Rough figures, taken from calculations and perturbed at random.

For the silicon-vacancy pair (Si_Ga–V_As) in zinc-blende gallium arsenide (remark: Si_Ga–v_As can rearrange into a lower defect), the metastable (+1/0) defect level above the top of the valence band at the approximate r2SCAN meta-GGA level of theory is about 0.19 eV.
With approximate r2SCAN meta-GGA, the metastable (-1/-2) defect level above the top of the valence band for the aluminum-yttrium pair (Al_Hf–Y_Hf) in ordered Hf0.5Zr0.5O2 (#7, alloy with ordered site occupancy) is 0.31 eV.
[approximate HSE06 hybrid DFT] The metastable (0/-1) defect level above the top of the valence band for the strontium-hydrogen pair (Sr_Zr–H_i) in monoclinic zirconia (#14) is about 1.14 eV.
The approximate r2SCAN meta-GGA number for the metastable (+4/+3) defect level above the top of the valence band of the sulfur-silicon pair (S_O–Si_Ga) in β-gallium oxide is about -0.28 eV.
The approximate HSE06 hybrid DFT prediction for the metastable (-1/-2) defect level above the top of the valence band of P on Ge's site next to a vacancy of Ge in α-quartz GeO2 (P3121) (remark: P_Ge–v_Ge can rearrange into a lower defect) is 4.86 eV.
With exchange and correlation described by approximate r2SCAN meta-GGA, the metastable (+2/+1) defect level above the top of the valence band for the fluorine-gallium pair (F_O–Ga_Sn) in romarchite (tin monoxide) is 0.35 eV.
In the approximate r2SCAN meta-GGA description of the aluminum-nitrogen pair (Al_Hf–N_O) in monoclinic hafnium oxide (#14), the metastable (+2/+1) defect level above the top of the valence band is about 2.32 eV.
Note that the approximate PBE0 metastable (+1/0) defect level above the top of the valence band for the lanthanum-nitrogen pair (La_Hf–N_O) in ordered Hf0.5Zr0.5O2 (#7, alloy with ordered site occupancy) is 1.87 eV.
Within the approximate PBE0 approximation, the metastable (-3/-4) defect level above the top of the valence band for the silicon-tantalum pair (Si_Hf–Ta_Hf) in ordered Hf0.5Zr0.5O2 (#7, alloy with ordered site occupancy) (remark: some electrons of Si_Hf–Ta_Hf(-4) may be the host's own; Si_Hf–Ta_Hf(-4) may not be converged) takes the value 5.82 eV.
The approximate r2SCAN meta-GGA result for the metastable (+1/0) defect level above the top of the valence band of a vacancy of O next to a vacancy of Si in α-quartz SiO2 (P3221) is about 0.79 eV.
As for a carbon-on-oxygen substitution in ordered Hf0.5Zr0.5O2 (#7, alloy with ordered site occupancy), the metastable (0/-1) defect level above the top of the valence band with approximate r2SCAN meta-GGA comes out at 2.40 eV.
Approximate r2SCAN meta-GGA predicts the metastable (0/-1) defect level above the top of the valence band for the tantalum-oxygen pair (Ta_Zr–O_i) in m-zirconia to be 1.6 eV.
For the metastable (-1/-2) defect level above the top of the valence band of the fluorine-magnesium pair (F_O–Mg_Al) in alpha-alumina (#167), approximate HSE06 hybrid DFT yields about 7.3 eV.
Approximate r2SCAN meta-GGA puts the metastable (+1/0) defect level above the top of the valence band for C on O's site next to Lu on Hf's site in monoclinic HfO2 (P21/c) at about 2.6 eV.
For the vacancy-hydrogen pair (V_Ge–H_i) in tetragonal germanium dioxide (remark: v_Ge–H_i can rearrange into a lower defect), the approximate HSE06 hybrid DFT metastable (-1/-2) defect level above the top of the valence band is 1.72 eV.
Note on the carbon-nitrogen pair (C_O–N_O) in ferroelectric orthorhombic hafnium oxide: metastable (-1/-2) defect level above the top of the valence band with approximate HSE06 hybrid DFT is 4.2 eV.
The approximate r2SCAN meta-GGA value of the metastable (+3/+2) defect level above the top of the valence band for a vacancy of O next to a vacancy of O in HfZrO4 (Pc, an ordered alloy) is 3.03 eV.
